According to ML-DFT (r2SCAN), NaRhZrSe<sub>3</sub> in No. 63 has a static relative permittivity of 42.5.